This document contains no calculations or measurements, only machine-learned estimates of what each named method would give. Some random noise has been added.

Next is Mo at an interstitial site at the Si(110) face beneath a layer of Sr5Ge3 (remark: an idealized interface), where surrogate r2SCAN puts the segregation energy (final minus initial energy as the dopant leaves the semiconductor interior for the best interface site) at about -2.2 eV.
For reference, the surrogate r2SCAN dopant segregation energy (positive if the dopant prefers the semiconductor interior to every interface site) for an interstitial N atom in the interfacial region of Ni3Sb/Si(111) (remark: an idealized interface) is -1.5 eV.
If you need the dopant segregation energy for Al occupying one Si site at the boundary between Si(100) and a film of BaGe (remark: an idealized interface), surrogate r2SCAN gives -0.9 eV.
In the case of Mg occupying one Si site at the interface that Si(100) forms with CaO (remark: an idealized interface; a learned potential made the glass), the dopant segregation energy from surrogate r2SCAN is -0.8 eV.
Surrogate r2SCAN predicts the segregation energy (energy change on moving the dopant from inside the semiconductor to its most stable interface site) for Sc3Si5 on Si(100) with the Mn_i defect at the interface (remark: an idealized interface) to be -1.81 eV.
The segregation energy (dopant energy at the best interface site minus that inside the semiconductor) for the ScCo/Si(110) heterointerface hosting the Mn_i defect (remark: an idealized interface), according to surrogate r2SCAN, is -2.0 eV.
Within the surrogate r2SCAN approximation, the bulk-to-interface transfer energy (dopant energy at the best interface site minus that in the semiconductor) for the Al-on-Ge substitution at the interface that Ge(110) forms with Ir2Si (remark: an idealized interface) takes the value -1.16 eV.
